Estimates for ideal, clean interfaces

[surrogate r²SCAN+rVV10] Cmcm NiB(010) on P4/mmm TaRu(101): ideal work of separation = 4.27 J m⁻²
[surrogate r²SCAN+rVV10] Pm-3m LaMg(100) deposited on I4/mmm WSi2(001): ideal work of separation = 3.04 J m⁻²
[surrogate r²SCAN+rVV10] P63/mmc Ti3Al(0001) on P63/mmc Os(0001): ideal work of separation = 5.64 J m⁻²
[surrogate r²SCAN+rVV10] P6/mmm YSi2(10-11) on Pnma Cs2S(100) (remark: this method failed a lab check: work of separation): ideal work of separation = 0.36 J m⁻²
[surrogate r²SCAN+rVV10] Fm-3m Cu(100) on P63/mmc Os(0001): ideal work of separation = 4.16 J m⁻²
[surrogate r²SCAN+rVV10] P6/mmm LaZn5(11-21) on P-62m Pt2Ge(10-11): ideal work of separation = 3.4 J m⁻²
[surrogate r²SCAN+rVV10] I4/mcm Ta2Si(101) deposited on I41md TaAs(001): ideal work of separation = 4.8 J m⁻²
[surrogate r²SCAN+rVV10] Fd-3m LaMg2(111) deposited on R-3m Pt2Te3(0001): ideal work of separation = 1.54 J m⁻²